Values estimated by a neural network for real and hypothetical materials:

* InLa5 (space group No. 65): ML-r²SCAN density of states at the Fermi energy 1.23 per eV per atom
* Pd6Ga2OF (space group Fm-3m): ML-r2SCAN+rVV10 density of states at the Fermi energy 0.451 per eV per atom
* Ba2PdZn4Cu3 (space group No. 115): ML-r²SCAN density of states at the Fermi energy 0.457 per eV per atom
* V3Pd3Au2Se14 (space group No. 57): ML-r²SCAN density of states at the Fermi energy 0.266 per eV per atom
* AcLuZn22RuRh (space group No. 12): ML-r²SCAN density of states at the Fermi energy 0.355 per eV per atom
* La4SiSb (space group No. 8): ML-r²SCAN density of states at the Fermi energy 0.701 per eV per atom
* Yb3AlC (space group No. 221): ML-r²SCAN density of states at the Fermi energy 1.49 per eV per atom
* Mg7Co3CuNi10Sn7Rh7 (space group R-3m): ML-r²SCAN density of states at the Fermi energy 0.448 per eV per atom